Learned estimates of DFT results for real and hypothetical materials:

We ran ML-HSE06 on the (1 0 1) facet of Hf2SN2 in I4/mmm (from the bulk band edges) and found that its ionization energy is 5.6 eV.
When the (20-21) surface of Cs4Mg4Sn5TeS10 in P63/mmc (from the bulk band edges) is calculated with ML-r²SCAN+rVV10, the ionization energy is 4.2 eV.